Compound  Space group  Functional  Refractive index n (λ = 589 nm)
trigonal Rb₂CsGa₃F₁₂  P-3m1  ML-r2SCAN shifted to the HSE06 gap  1.44
tetragonal Rb₂HgI₂F₂  I4/mmm  ML-r2SCAN+rVV10 shifted to the HSE06 gap  1.93
Li6SiTeSe8  F-43m  ML-r2SCAN shifted to the HSE06 gap  2.55
orthorhombic Fe₈Te₅Os₅F₆  Imm2  ML-r2SCAN+U shifted to the HSE06 gap  3.94
KCaP  P-62m  ML-r2SCAN+rVV10 shifted to the HSE06 gap  2.73
orthorhombic Sr₂Sc₂O₅  Pbam  ML-r2SCAN shifted to the HSE06 gap  1.96
monoclinic AlBiP₂O₈  C2/c  ML-r2SCAN shifted to the HSE06 gap  1.84
triclinic Li₂PbTcCl₈  P-1  ML-r2SCAN+rVV10 shifted to the HSE06 gap  2.11
triclinic Mg₂Al₃Cu₆Ni₂As₃O₁₈  P1  ML-r2SCAN+U shifted to the HSE06 gap  2.16
CrSe3  P21/m  ML-r2SCAN+rVV10 shifted to the HSE06 gap  3.82
orthorhombic As₂IrI₂BrF₁₈  Pmc2₁  ML-r2SCAN+rVV10 shifted to the HSE06 gap  1.70
hexagonal CuH₈C₁₂I₂N₅  P6₃mc  ML-r2SCAN+rVV10 shifted to the HSE06 gap  2.03
AgCd2AlS4  I-42m  ML-r2SCAN+rVV10 shifted to the HSE06 gap  2.41
rhombohedral CsNaTlSb  R3m  ML-r2SCAN+rVV10 shifted to the HSE06 gap  3.85
H18C6Se12O  C2/c  ML-r2SCAN+rVV10 shifted to the HSE06 gap  2.36
K2NaGaSb2  Ibam  ML-r2SCAN+rVV10 shifted to the HSE06 gap  3.65
rhombohedral CsMn₃AlO₈  R3c  ML-r2SCAN+U shifted to the HSE06 gap  2.24
triclinic Mn(SeO₄)F  P-1  ML-r2SCAN+U shifted to the HSE06 gap  1.90
monoclinic C₁₀H₈CdCl₂Al₂Br₂  P2₁/c  ML-r2SCAN+rVV10 shifted to the HSE06 gap  1.82
cubic Rb₂KNdCl₆  Fm-3m  ML-r2SCAN+rVV10 shifted to the HSE06 gap  1.61
monoclinic VGa₄Ge₄AuO₁₈  P2₁  ML-r2SCAN shifted to the HSE06 gap  1.99
orthorhombic Ca₃GaAs₃  Pnma  ML-r2SCAN shifted to the HSE06 gap  3.61
triclinic BiAlF₅  P1  ML-r2SCAN shifted to the HSE06 gap with spin–orbit coupling  1.69
cubic Sc₃TaO₆  Ia-3  ML-r2SCAN shifted to the HSE06 gap  2.19